Estimates, from a fitted model

# ML-estimated formation enthalpy [eV atom⁻¹]; ML-estimated average volume per atom [Å³]; ML-estimated room-temperature thermal conductivity [W m⁻¹ K⁻¹]; ML-estimated compression modulus [GPa]
B<sub>3</sub>F<sub>14</sub>K<sub>5</sub> is -3.2 14.5 1.65 18.6
PdCs<sub>2</sub>Br<sub>5</sub> is -1.3 36 0.60 11.3
VNO is -1.5 11.3 9.5 119
AgH<sub>2</sub>IO is -0.65 17.7 0.60 20.0
Zn<sub>0.7</sub>Hg<sub>0.3</sub>Te is -0.45 29 1.49 46.8
Eu<sub>4</sub>Si<sub>5</sub>O<sub>16</sub> is -3.4 12.9 5.2 119
CaP<sub>2</sub> is -0.9 21 2.90 50
Yb2ReBr6NCl4 is -1.4 30 0.80 15.8
MnAs<sub>2</sub>S<sub>4</sub> (space group P2<sub>1</sub>/c, monoclinic) is -0.44 22 2.26 22.5
BaNa<sub>3</sub>O<sub>3</sub>Br is -1.9 18.8 1.73 41.4
CdF<sub>6</sub>Pb is -2.2 15.5 2.54 15.3
Bi<sub>2</sub>InS<sub>4</sub>F is -0.79 22 0.79 48.4
ZrCa<sub>5</sub>Ge<sub>3</sub>H<sub>3</sub> is -0.68 20 1.65 52
CoBr3 is -0.59 26 1.28 14.9
VCa<sub>9</sub>Li<sub>7</sub>N<sub>10</sub> is -1.0 14.1 4.34 76
MnCl3 is -1.3 23 1.64 15.3
YbSiO<sub>3</sub> (space group Pnma, orthorhombic) is -3.4 12.6 4.21 117
Rb2TiI6 (space group Fm-3m) is -1.3 41 0.457 12.2
SnAg<sub>2</sub>FeSe<sub>4</sub> is -0.31 26 0.72 48.0
K2Fe4O7 is -1.8 13.6 5.3 91
SeNi<sub>3</sub> is -0.20 12.6 11.7 143
Cs<sub>8</sub>GeSe<sub>6</sub> is -1.3 41 0.457 14.7
PTi3 is -0.9 15.3 5.01 145
Nb<sub>5</sub>GaSiMo<sub>5</sub> is -0.27 16.1 14.3 223